Rough figures, taken from calculations and perturbed at random

Calculations on a complex of Al replacing Hf and N replacing O (Al_{Hf}–N_{O}) in monoclinic HfO₂ (P2₁/c, no. 14) with approximate HSE yield a binding energy Eb (Fermi energy at the conduction band edge, positive = bound) of 0.23 eV. With approximate HSE, we obtain for a complex of B replacing C and F at an interstitial site (B_{C}–Fᵢ) in 4H-SiC a binding energy Eb (B_{C}⁺ + Fᵢ⁺ → (B_{C}-Fᵢ)²⁺, positive = bound) of 2.5 eV. With approximate HSE, we obtain for a complex of Mg replacing Al and Zr replacing Al (Mg_{Al}–Zr_{Al}) in alpha-Al₂O₃ (R3̄c, no. 167) a binding energy Eb (Fermi energy at the valence band edge, positive = bound) of -0.18 eV. With approximate HSE, we obtain for a complex of Au at a substitutional site and vanadium at an interstitial site in c-Si a binding energy Eb (Au_{Si}⁰ + vanadiumᵢ²⁺ → (Au_{Si}-vanadiumᵢ)²⁺, positive = bound) of 1.07 eV. With approximate HSE, we obtain for Hf on Al's site next to S on N's site in wurtzite AlN (P63mc) a binding energy Eb (Hf_{Al}⁰ + S_{N}⁰ → (Hf_{Al}-S_{N})⁰, positive = bound) of 0.86 eV. Calculations on F on N's site next to Si on Ga's site in wurtzite GaN (P63mc) with approximate HSE yield a binding energy Eb (Fermi energy at mid-gap, positive = bound) of -1.12 eV.